Surrogate-model predictions

With estimated r2SCAN+rVV10, we obtain for orthorhombic BiInO3(010) on a cubic CsPbF3(110) substrate a work of interfacial separation of 0.78 J/m2.
Calculations on P4/mmm FePt(100) on P63/mcm Zr5Al3C(10-11) with estimated r2SCAN+rVV10 yield a work of interfacial separation of 4.09 J/m2.